{"formula": "In2WN2", "sg": "No. 25", "case": "indium–tungsten anti-site defect pair, charge: 0", "xc": "ML-r²SCAN", "E_f (close antisite pair) [eV]": 3.86}